Output of a DFT surrogate for materials that may not exist (not calculations)

| crystal | space group | method | bulk modulus [GPa] |
|---|---|---|---|
| BaIn2Te2 | R-3m, rhombohedral | ML-r²SCAN | 23 |
| Y4Al3Sn | Pmm2 | ML-r²SCAN | 66 |
| AlCu6In9Ir6La4Y9 | Cm, monoclinic | ML-r²SCAN | 85 |
| AsGeLa4S2 | P2/m, monoclinic | ML-r2SCAN+rVV10 | 73 |
| Al2Mo3RuTc4 | P4/mmm, tetragonal | ML-PBEsol | 262 |
| Pd4Pt2Au3Bi | Imm2 | ML-r2SCAN+rVV10 | 182 |
| F2INd | R-3m, rhombohedral | ML-r2SCAN+rVV10 | 43 |
| NaPdPt8ScSi4 | C2/m, monoclinic | ML-r²SCAN | 169 |
| CdCrO12P3Ti | R3c, rhombohedral | ML-r2SCAN+U | 147 |
| CaGeNi2 | Pmmn, orthorhombic | ML-r²SCAN | 77 |
| C3Ga4Sc10 | P31, trigonal | ML-r²SCAN | 90 |
| Ca2CoSi2O7 | P-421m | ML-r²SCAN | 99 |
| Ca3N7Nb3Np | R-3m, rhombohedral | ML-r²SCAN | 198 |
| Al2CuDyZn | P-62m, hexagonal | ML-r²SCAN | 98 |
| Au2InLa | Pmmn, orthorhombic | ML-r²SCAN | 81 |
| Cd2Pt5Ti | P4/mmm, tetragonal | ML-r²SCAN | 197 |
| LaTcRuSi2 | I-4m2 | ML-PBEsol | 130 |
| CoFeRuSc8 | P4/mmm, tetragonal | ML-r2SCAN+rVV10 | 73 |
| Al6GaSn5Y | P-6m2, hexagonal | ML-r²SCAN | 63 |
| CsIn2Sb2 | Immm, orthorhombic | ML-r2SCAN+rVV10 | 23 |
| AlPaTe4Zr3 | Cmcm, orthorhombic | ML-r²SCAN | 60 |
| Mo3Si5Zn | Fdd2, orthorhombic | ML-r²SCAN | 206 |
| AsAu2K | I-42d, tetragonal | ML-r2SCAN+rVV10 | 36 |
| C10H6SrN4O4 | I41/amd, tetragonal | ML-r2SCAN+rVV10 | 27 |